formula & method & remark & ideal work of separation [J m⁻²] \\
\hline
interface between Mo (110) and MnP-structured PtSi (011) & ML-r2SCAN+rVV10 & this method failed a lab check & 3.74 \\